Task: estimate the ML-DFT-r2SCAN result for VCdAsOs7Rh5 (R3m).
Answer: density 16.1 g/cm³

Q: What does ML-DFT-r2SCAN give for Be3Cd6Te5Se6O28 (I-4m2)?
A: The density is 5.19 g/cm³.

Q: What does ML-DFT-r2SCAN give for Cs3K3CrBiSb (I4/mmm)?
A: The density is 3.59 g/cm³.

Q: What does ML-r²SCAN+rVV10 give for scandium(III) telluride (P3m1)?
A: The density is 5.19 g/cm³.